Machine-learning estimates, not calculations

* TiW(111) [bcc (111)] on a rhombohedral Ga2O3(10-11) substrate: ML-r2SCAN+rVV10 (remark: this method failed a lab check: work of separation) work of separation 4 J/m²